Approximate values: calculated results with some random noise added.

Result for Li_Ga–In_Ga in GaN, approximate HSE level, acceptor level (-/0) below Ec: about 2.7 eV.
Evaluating the E_rel (Si site, Si0.5Ge0.5 atomic layer 2, main interface site = 0) for substitutional Be on Ge or Si sites at the Si0.5Ge0.5/Si(001) interface (2D concentration of 1.69×10¹⁴ atoms per cm²) (remark: the alloy is an ordered stand-in) with approximate HSE gives 0.01 eV.
For P-62m Pd2Si(0001) on Pnma CaSc2O4(100) (remark: this method failed a lab check: a barrier's change between two metals on one substrate), the hole injection barrier at the approximate r2SCAN+rVV10 with HSE06 band edges level of theory is 2.9 eV.
System: LaZn on AlN(0001) (remark: this method failed its lab check); functional: approximate r2SCAN with HSE06 band edges; hole injection barrier: 2.87 eV.
For Se in Ta at 600 K, approximate r²SCAN gives the grain boundary segregation free energy as -2.65 eV.
The predicted valence band discontinuity ΔEv (positive if higher in In2Se3-oct) for a vertical CaFI/In2Se3-oct heterostructure of monolayers (remark: this method failed a lab check: barrier for holes), using approximate r2SCAN+rVV10 with HSE06 band edges, is about -0.1 eV.
Based on approximate r²SCAN, the 3D migration barrier for diffusion of W-site vanadium via W vacancies in W is estimated at about 1.92 eV.
The approximate r²SCAN data give the 3D migration barrier for interstitial Au (Au_i) diffusion in AlAs (charge state -1) as 0.5 eV.
Method: approximate r²SCAN; property: most negative segregation energy; structure: Te in hcp Co at 550 K; value: about -0.48 eV.
Modelling H_i–v_Al in AlAs (remark: v_Al–H_i can rearrange into a lower defect; v_Al can rearrange into a lower defect) with approximate HSE, one finds that the binding energy for Fermi energy at mid-gap (positive if bound) is about 2.20 eV.
In the approximate HSE description of Bi in place of As or P at the interface of In0.5Ga0.5As on InP(001) (1.43×10¹⁴ per cm²), the energy change on moving the impurity from the main interface site to the As site in the bulk of In0.5Ga0.5As is -0.04 eV.
Approximate HSE puts the E(solute at interface) − E(solute in bulk Si0.75Ge0.25) for Cu (interstitial) at the boundary between the Si0.75Ge0.25 layer and the underlying Si(001) (2D concentration of 1.69×10¹⁴ atoms per cm²) (remark: the alloy is an ordered stand-in) at -0.06 eV.
According to approximate HSE, the binding energy for neutral defects (positive if bound) for F_i–P_Ge in zinc-blende GeSi (No. 216, alloy in an ordered configuration) (remark: F_i can rearrange into a lower defect) equals 1.8 eV.
